| compound | symmetry | system | theory | remark | result |
|---|---|---|---|---|---|
| NaSr4SiS4 | P4/n, no. 85 | - | ML-r2SCAN+rVV10 | - | static permittivity 11.4 |
| CdCo3S4 | P-43m, no. 215 | one cobalt and one cadmium atom with their lattice sites swapped, charge: 0 | ML-r2SCAN+rVV10 | - | energy to exchange two nearby atoms 0.14 eV |
| ordered Zr0.5Ti0.5PtSn | Pm, no. 6 | - | ML-r2SCAN+rVV10 | - | mean lattice thermal conductivity with one isotope of each element at 300 K by the Boltzmann equation in r2SCAN 12.4 W/(m K) |
| Hf4BTe5 | C2/m, no. 12 | - | ML-r2SCAN+rVV10 | - | predicted band gap 0.00 eV |
| (100) Ga2Ge surface | Ama2, no. 40 | - | ML-r2SCAN | - | surface energy 0.57 J/m² |
| Ac3LaNb4O16 | F-43m, no. 216 | - | ML-r2SCAN | - | energy of formation -3.39 eV per atom |
| NiRe/a-SiO2 | - | - | ML-r2SCAN | a learned potential made the glass | unrelaxed work of separation 0.80 J/m² |
| BaVO(InO3) | Pnma | (100) surface, from the bulk band edges | ML-r2SCAN+U | - | ionization potential 4.28 eV |
| ZrN(100)/SrTa4O11(10-12) | - | - | ML-r2SCAN+rVV10 with HSE06 band edges | this method failed a lab check | electron barrier 0.66 eV |
| (N2O)(SO2F2)2 | P1 | - | ML-r2SCAN+rVV10 | - | energy of formation -1.11 eV per atom |
| glassy Na2O-doped SiO2 (5.3 mol% Na2O) | - | - | ML-r2SCAN+rVV10 | a learned potential made the glass | formation energy -2.94 eV/atom |
| YScRuPt | P4mm, no. 99 | neutral vacancy on the Y sublattice, at the Y-rich extreme | ML-r2SCAN | - | defect formation energy 3.71 eV |
| BaTi0.5Ge0.5O3/KTaO3 heterojunction, strained to Sr0.5Ca0.5Zr0.75Ti0.25O3 (001) | - | - | an ML model of a dielectric-dependent hybrid + spin-orbit coupling | this method failed a lab check | hole barrier from the first layer into the second 0.22 eV |
| Fe12Sb2O21 | P2/c, no. 13 | Sn-for-Fe substitution | ML-DD-RSH-CAM | further charges may be stable | transition level above valence band (+1/0) 2.92 eV |
| glassy SnO2-MgO-GeO2 (39 mol% MgO and 19 mol% GeO2, balance SnO2) | - | - | ML-r2SCAN+rVV10 | a learned potential made the glass | Young's modulus 118 GPa |
| Sc2SiO5 | Pna21 | - | ML-r2SCAN+U | - | hole mass 5.2 m_e |
| ZnSe2(100) grown on Ba2MgWO6(100) | - | - | ML-r2SCAN+rVV10 with HSE06 band edges | - | valence offset (film less substrate) 1.93 eV |
| KTl6CuBr2Cl6 | Cmcm | - | ML-r2SCAN+rVV10 | - | mean electron mass 0.55 electron masses |
| (331) BaO surface | Fm-3m, no. 225 | from the bulk band edges | ML-HSE06 | - | ionization potential 3.66 eV |
| monolayer MoTe2 on CuZn(110) | - | - | ML-r2SCAN+rVV10 | - | unrelaxed work of separation 0.70 J/m² |
| Sc4Tl3F21 | P21 | - | ML-r2SCAN+rVV10 | - | static permittivity 9.8 |
| Na2Ga2As3 | P21/c, no. 14 | - | ML-r2SCAN | - | hole mass 0.58 m_e |
| K3RbAcNb5O16 | P-1, no. 2 | - | ML-r2SCAN | - | energy of formation -2.90 eV per atom |
| ZrMoO5 | P4/nmm, no. 129 | - | ML-r2SCAN | - | electronic permittivity 3.98 |